# Values estimated by a neural network for known or invented materials (not simulated directly)

We ran ML-r2SCAN, from the Fermi surface on Au2Rh6Ag5Zr2Ba5 in Ibam and found that its mean plasma frequency is 2.41 eV.
We ran ML-r2SCAN on Ni7CoAl8Ta15 in I4/mmm and found that its predicted bandgap energy is 0.00 eV.
When Ti7In in Im-3m is calculated with ML-r2SCAN, the direction-averaged coefficient of linear thermal expansion (CLTE) at 300 K is 9.0 ppm/K.
When Ti6O12BN in P-6 is calculated with ML-r2SCAN (remark: without LO-TO splitting), the highest optical phonon frequency at Γ is 1335 cm^-1.
We ran ML-r2SCAN on molybdenum containing dissolved niobium at 850 kelvin and found that its ΔG_seg (bulk → GB) is -0.11 eV.
When non-crystalline GeMgON (27 at.% Ge, 11 at.% Mg, 55.8 at.% O and 6.2 at.% N) is calculated with an ML model of a learned potential, the mass density ρ_m is 3.57 g/cm3.
When NiSc2Ge6 (131) in Cmmm is calculated with ML-r2SCAN, the r²SCAN adsorption energy of F is -1.92 eV.
We ran an ML model of the study of a defect (r2SCAN+rVV10, against HSE06's band edges) on interstitial S in B2BiP in I-42d (remark: further charges may be stable) and found that its defect formation energy E_f (E_F at midgap, most favorable chemical potentials) is 4.60 eV.